{"formula": "ScPd3Al2", "sg": "Pnma", "xc": "ML-r2SCAN", "plasma frequency [eV]": 3.48}
{"formula": "Ca3Pt8Hg", "sg": "R3m", "xc": "ML-r2SCAN", "plasma frequency [eV]": 4.31}
{"formula": "Zr4AuYN2", "sg": "P-6m2", "xc": "ML-r2SCAN", "plasma frequency [eV]": 2.86}
{"formula": "Pd2OsTe6", "sg": "C2/m", "xc": "ML-r²SCAN+rVV10", "plasma frequency [eV]": 2.71}
{"formula": "Ru3Sn", "sg": "P4/mmm", "xc": "ML-r2SCAN", "plasma frequency [eV]": 5.38}
{"formula": "Cu2RhZn2", "sg": "C2/m", "xc": "ML-r2SCAN", "plasma frequency [eV]": 5.81}
{"formula": "Mg2Sc4AlSb2C", "sg": "Pmm2", "xc": "ML-r²SCAN, from the Fermi surface", "mean plasma frequency [eV]": 2.58}
{"formula": "BaSr2CaNi", "sg": "P4/mmm", "xc": "ML-r2SCAN", "plasma frequency [eV]": 2.43}
{"formula": "Sc2MgZr3", "sg": "Cmcm", "xc": "ML-r2SCAN", "plasma frequency [eV]": 2.36}
{"formula": "CaLa3Ru", "sg": "Pmmm", "xc": "ML-r2SCAN", "plasma frequency [eV]": 2.42}
{"formula": "Ni8Ir15Au4", "sg": "C2/m", "xc": "ML-r2SCAN", "plasma frequency [eV]": 3.50}
{"formula": "ScMo2Mn9", "sg": "C2", "xc": "ML-r2SCAN", "plasma frequency [eV]": 1.14}
{"formula": "ScP2Se6", "sg": "R3", "xc": "ML-r²SCAN+rVV10", "plasma frequency [eV]": 1.37}
{"formula": "Au2Si3Bi", "sg": "C2", "xc": "ML-r2SCAN", "plasma frequency [eV]": 2.98}
{"formula": "Ba6In14Ag3SnPd12", "sg": "P-62m", "xc": "ML-r2SCAN", "plasma frequency [eV]": 3.45}
{"formula": "Ti3Ni2Al", "sg": "Pmc2_1", "xc": "ML-r2SCAN", "plasma frequency [eV]": 1.79}
{"formula": "TiNbFe4", "sg": "F-43m", "xc": "ML-r2SCAN", "plasma frequency [eV]": 3.65}
{"formula": "YbAg2Ir2", "sg": "I4/mmm", "xc": "ML-r2SCAN", "plasma frequency [eV]": 3.63}
{"formula": "SrTaS3", "sg": "Pnma", "xc": "ML-r2SCAN", "plasma frequency [eV]": 2.08}
{"formula": "CaY4Ga8Ni3Sb6Rh2", "sg": "P-4m2", "xc": "ML-r2SCAN", "plasma frequency [eV]": 3.18}
{"formula": "SrIrPtSc2", "sg": "I-4m2", "xc": "ML-r2SCAN", "plasma frequency [eV]": 3.57}
{"formula": "Li4La4Ir2CF13", "sg": "P4/mmm", "xc": "ML-r²SCAN, from the Fermi surface", "mean plasma frequency [eV]": 1.84}
{"formula": "Y3Au4In2", "sg": "Pmma", "xc": "ML-r2SCAN", "plasma frequency [eV]": 3.64}
{"formula": "EuPdZn", "sg": "Pnma", "xc": "ML-r2SCAN", "plasma frequency [eV]": 3.39}
{"formula": "Hf3TaC2Zn2", "sg": "P3m1", "xc": "ML-r2SCAN", "plasma frequency [eV]": 3.61}
{"formula": "Sc29In7CoSi7B2", "sg": "P4/mmm", "xc": "ML-r2SCAN", "plasma frequency [eV]": 1.32}
{"formula": "Y2Ta3Ge4", "sg": "P21/c", "xc": "ML-r2SCAN", "plasma energy in r2SCAN [eV]": 2.55}
{"formula": "Au7Zn", "sg": "I4/mmm", "xc": "ML-r2SCAN", "plasma frequency [eV]": 7.69}
{"formula": "RhPt9Sn2", "sg": "P4/mmm", "xc": "ML-r2SCAN", "plasma frequency [eV]": 3.00}
{"formula": "NpIn3Co4MoPt4", "sg": "I4/mmm", "xc": "ML-r2SCAN", "plasma frequency [eV]": 2.83}
{"formula": "Mn3Te4", "sg": "Cmmm", "xc": "ML-r2SCAN", "plasma frequency [eV]": 3.22}
{"formula": "Y4MgAg2Zn", "sg": "R-3m", "xc": "ML-r2SCAN", "plasma frequency [eV]": 3.48}